HfPd5Sb (space group P4/mmm) / ML-r2SCAN / bulk resistivity times mean free path along the axis where the product is largest 43.1 ×10⁻¹⁶ Ω m²
Pt₅RhSe₁₂ (space group R3m) / ML-r2SCAN+rVV10 / bulk resistivity times mean free path along the axis where the product is largest 104 ×10⁻¹⁶ Ω m²
Ca₃In₂Zn₄ (space group C2/m) / ML-r2SCAN / bulk resistivity times mean free path along the axis where the product is largest 26.2 ×10⁻¹⁶ Ω m²
GaMgRu (space group P6̄2m) / ML-r2SCAN / bulk resistivity times mean free path along the axis where the product is largest 22.7 ×10⁻¹⁶ Ω m²
Mo₃Ru₅ (space group Amm2) / ML-r2SCAN / bulk resistivity times mean free path along the axis where the product is largest 11.9 ×10⁻¹⁶ Ω m²
Pd₃Rh₇ (space group C2/m) / ML-r2SCAN / bulk resistivity times mean free path along the axis where the product is largest 6.4 ×10⁻¹⁶ Ω m²
Rb₂Ta₃Zn₄ (space group P2₁/c) / ML-r2SCAN / bulk resistivity times mean free path along the axis where the product is largest 120 ×10⁻¹⁶ Ω m²
PPd₉Zr₂ (space group P4/mmm) / ML-r2SCAN / bulk resistivity times mean free path along the axis where the product is largest 71 ×10⁻¹⁶ Ω m²
Hf₅NiSb₃ (space group P6₃/mcm) / ML-r2SCAN / bulk resistivity times mean free path along the axis where the product is largest 33.5 ×10⁻¹⁶ Ω m²
Ca2MgRu4Pd3 (space group P-4m2) / ML-r2SCAN / bulk resistivity times mean free path along the axis where the product is largest 41.9 ×10⁻¹⁶ Ω m²
AlCaNi₂ (space group P6₃/mmc) / ML-r2SCAN+rVV10 / bulk resistivity times mean free path along the axis where the product is largest 28.1 ×10⁻¹⁶ Ω m²
Cu₃La₂Mn₂ (space group C2/m) / ML-r2SCAN / bulk resistivity times mean free path along the axis where the product is largest 38.5 ×10⁻¹⁶ Ω m²
AuHf₂Rh₂ (space group P4/mbm) / ML-r2SCAN / bulk resistivity times mean free path along the axis where the product is largest 16.8 ×10⁻¹⁶ Ω m²
Bi₂Cu₄In₃ (space group P1̄) / ML-r2SCAN+rVV10 / bulk resistivity times mean free path along the axis where the product is largest 17.7 ×10⁻¹⁶ Ω m²
AuScZr₂ (space group Pmma) / ML-r2SCAN / bulk resistivity times mean free path along the axis where the product is largest 26.4 ×10⁻¹⁶ Ω m²
HfPd₄Sc₃ (space group P4/mmm) / ML-r2SCAN / bulk resistivity times mean free path along the axis where the product is largest 9.8 ×10⁻¹⁶ Ω m²
Ag₂CCaRh (space group P4/mmm) / ML-r2SCAN / bulk resistivity times mean free path along the axis where the product is largest 22.0 ×10⁻¹⁶ Ω m²
B₄BaMg₄ (space group P4₂/n) / ML-r2SCAN / bulk resistivity times mean free path along the axis where the product is largest 44.0 ×10⁻¹⁶ Ω m²
Ca24GaSb2Pt4Au2 (space group P-3m1) / ML-r2SCAN / bulk resistivity times mean free path along the axis where the product is largest 54 ×10⁻¹⁶ Ω m²
Al₉MgPt₂ (space group P4/mmm) / ML-r2SCAN / bulk resistivity times mean free path along the axis where the product is largest 17.4 ×10⁻¹⁶ Ω m²
Al₃CaY (space group Cmcm) / ML-r2SCAN / bulk resistivity times mean free path along the axis where the product is largest 61 ×10⁻¹⁶ Ω m²
Y₃Zr₅ (space group Cmcm) / ML-r2SCAN / bulk resistivity times mean free path along the axis where the product is largest 27.9 ×10⁻¹⁶ Ω m²
Ca₃LaMg₄ (space group R3̄m) / ML-r2SCAN / bulk resistivity times mean free path along the axis where the product is largest 20.7 ×10⁻¹⁶ Ω m²
La4Mn4Al3InGa8 (space group R-3m) / ML-r2SCAN / bulk resistivity times mean free path along the axis where the product is largest 51 ×10⁻¹⁶ Ω m²